Machine-learning estimates for real and hypothetical materials (not calculations).

[ML-r2SCAN] Eu2AgZn6 (P6/mmm): elastic shear modulus = 23.4 GPa
[ML-r2SCAN+U+rVV10] ZnCoTi(PO4)3 (R3c): elastic shear modulus = 55 GPa
[ML-r2SCAN] orthorhombic CaAlZn3Cd4Cu7 (C222): elastic shear modulus = 35.4 GPa
[ML-r2SCAN+U] hexagonal K3VF8 (P63mc): elastic shear modulus = 12.1 GPa
[ML-r2SCAN] orthorhombic Ni6Cd2Sb (Pmmm): elastic shear modulus = 55 GPa
[ML-r2SCAN] Ni5CdB4 (C2/m): elastic shear modulus = 77 GPa
[ML-r2SCAN] ScPdP (Pnma): elastic shear modulus = 75 GPa
[ML-r2SCAN] tetragonal Co4RhIr (P4/mmm): elastic shear modulus = 114 GPa